## HfSc2CuGe2Pt11 (P4/mmm)
ML-r²SCAN results
shear modulus: 81 GPa

## MgGa$_2$SnO$_6$ (Pna2$_1$)
ML-r²SCAN results
hole mass: 9 m_e

## NiTiO$_3$ (10$\bar{1}$1)/ferroelectric orthorhombic HfO$_2$ (100) interface
ML-r²SCAN+rVV10 with HSE06 band edges results
valence offset (film less substrate): 0.9 eV

## Pt$_3$Sn (111)/La-terminated La$_2$SiO$_5$ (010)
ML-r²SCAN+rVV10 with HSE06 band edges results
electron barrier: 3.1 eV

## BaV$_2$O$_6$ (C2/m), substitutional Ni on the vanadium site
ML-HSE results
remark: further charges may be stable
transition level above valence band (0/-1): 2.4 eV

## Re (0001)/single-layer antimonene
ML-r²SCAN+rVV10 results
unrelaxed work of separation: 1.6 J/m²

## Cu$_2$MnZrS$_4$(102) surface (I$\bar{4}$2m), from the bulk band edges
ML-r²SCAN+rVV10 results
ionization energy: 5.6 eV

## Co (0001)/Ta-terminated Ta$_2$AlC (0001)
ML-r²SCAN+rVV10 results
remark: this method failed a lab check
work of separation: 5.3 J/m²